Calculated results with some random noise added

wurtzite GaN, Be_i(+2) by approximate r2SCAN => migration barrier (within the (0 0 1) plane) 1.17 eV
Ga2O3 (space group C2/m), Ti in interstitial configuration in the +2 charge state, β-phase by approximate HSE06 (remark: In r2SCAN a form with the displaced host atom further from the guest, or the host further rearranged, lies up to 0.2 eV below the lowest compact form; In r2SCAN, at the highest saddle, a mostly filled level lies 0.21 eV above the host's conduction edge, so with that method's gap the defect may not hold this charge there; The program warned of excitonic_instability at the lowest form or on the highest hop, so an electronic state may not be the lowest; At the highest saddle the closed shell isn't the lowest electronic state) => long-range migration barrier (along [0 0 1]) 1.58 eV